{"formula": "triclinic Ba2V3FeCuPb4O15", "sg": "P-1", "xc": "ML-r²SCAN+U+rVV10", "electron effective mass [m_e]": 6}